These calculated values have been blurred a little, so none is exact.

Q: What is the approximate HSE06 metastable (+/0) thermodynamic transition level below the conduction band edge for the Mg_Si-S_O associate in α-quartz O₂Si (remark: Mg_Si–S_O(+1) may not be converged)? A: 4.27 eV.
We report the approximate HSE06 metastable (3+/2+) thermodynamic transition level below the conduction band edge for the Nᵢ-Nᵢ associate in monoclinic HfO₂ (P2₁/c, No. 14) as about 5.2 eV.
Approximate HSE06 | the Hf_Zr-Oᵢ associate in monoclinic O₂Zr | metastable (-/2-) thermodynamic transition level below the conduction band edge | 3.28 eV
System: Ca on Hf's site next to S on O's site in monoclinic HfO2 (P21/c) (remark: the host may rearrange around Ca_Hf–S_O(+6); Ca_Hf–S_O(+6) may not be converged); functional: approximate HSE06; metastable (6+/5+) thermodynamic transition level below the conduction band edge: about 4.88 eV.
Estimated metastable (2+/+) thermodynamic transition level below the conduction band edge for the F_O-V_O associate in zircon (O₄SiZr) (approximate HSE06): 3.5 eV.
Approximate HSE06 predicts the metastable (3+/2+) thermodynamic transition level below the conduction band edge for the Ga_As-Mg_Ga associate in zinc blende AsGa to be 1.51 eV.
The approximate HSE06 value of the metastable (3-/4-) thermodynamic transition level below the conduction band edge for Ge on Al's site next to Zn on Al's site in α-Al2O3 (R-3c) (remark: some electrons of Ge_Al–Zn_Al(-4) may be the host's own; Ge_Al–Zn_Al(-4) may not be converged) is -0.6 eV.
As for C on O's site next to F on O's site in HfO2 (Pca21), the metastable (-/2-) thermodynamic transition level below the conduction band edge with approximate HSE06 comes out at 0.16 eV.
According to approximate HSE06, the metastable (0/-) thermodynamic transition level below the conduction band edge for the Ge_Al-Mg_Al associate in sapphire (Al₂O₃) equals 1.31 eV.
The approximate HSE06 result for the metastable (2+/+) thermodynamic transition level below the conduction band edge of interstitial H next to interstitial H in α-Al2O3 (R-3c) is 2.0 eV.
Here the metastable (+/0) thermodynamic transition level below the conduction band edge for the Hᵢ defect in zinc blende GeSi (F4̄3m, No. 216, ordered alloy phase) is given by approximate HSE06 as about 0.09 eV.
The metastable (-/2-) thermodynamic transition level below the conduction band edge that approximate HSE06 assigns to the V_Zn-V_Zn associate in sphalerite (SZn) (remark: v_Zn–v_Zn can rearrange into a lower defect) is about 2.5 eV.
Density functional theory with approximate HSE06 puts the metastable (0/-) thermodynamic transition level below the conduction band edge for the N_Se-V_Zn associate in zinc blende SeZn (remark: the host may rearrange around N_Se–v_Zn(0); N_Se–v_Zn can rearrange into a lower defect) at 1.25 eV.
For Hf on Al's site next to Si on Al's site in alpha-Al2O3 (R-3c), the metastable (0/-) thermodynamic transition level below the conduction band edge expected from approximate HSE06 is about 0.02 eV.
The approximate HSE06 data give the metastable (+/0) thermodynamic transition level below the conduction band edge for Zr on Y's site next to interstitial O in cubic Y2O3 (Ia-3) as 3.26 eV.
